| crystal | symmetry | case | method | remark | result |
|---|---|---|---|---|---|
| K4Li2WNiAs4 | I222 | at 300 K | ML-r2SCAN | - | lattice thermal conductivity in 100 nm grains 1.17 W/(m K) |
| Al₁₂Au₄Ca₃ | P6₃/mmc | - | ML-r2SCAN | - | elastic constant (C33) 162 GPa |
| C₁₀H₁₀RbNTe₃ | C2 | - | ML-r²SCAN+rVV10 shifted to the HSE06 gap | - | Abbe number 6.23 |
| Ti₃Ir/AlGaN₂(000-1) Schottky contact | - | - | ML-r²SCAN with HSE06 band edges | this method failed a lab check | hole barrier 2.90 eV |